| Formula | Space group | Case | Method | Result |
|---|---|---|---|---|
| TlEuMo2O8 | P4/nnc | - | ML-r²SCAN | effective mass of a hole (m*_h) 4.5 m0 |
| Gd2NiAlO6 | #146 | temperature: 300 K | ML-r2SCAN+U | lattice thermal conductivity κ_pure of isotopically pure material 5.1 W/(m K) |
| NaFeB2O5 | P-1 | neutral O vacancy, O-rich | ML-r²SCAN | formation energy 4.45 eV |
| Nb(100)/1L Bi2Se3 | - | - | ML-r2SCAN+rVV10 | W_ad (unrelaxed) 5.60 J/m^2 |